Surrogate-model predictions for possibly hypothetical materials.

Crystal, Symmetry, Method, Valence-band hole effective mass [mₑ]
Y6V2Te2Cl2O11, #160, ML-r2SCAN, 1.21